Output of a DFT surrogate for possibly hypothetical materials:

At the ML-r2SCAN meta-GGA level, PtRb2F8 [C2/m, No. 12] shows an effective mass of a hole (m*_h) of 20.3 mₑ.
According to ML-r2SCAN with HSE06's shift, a-Sb0.17Se0.64S0.19 (remark: a learned potential made the glass; this method failed a lab check) has a predicted optical band gap E_g from the Tauc plot of 1.36 eV.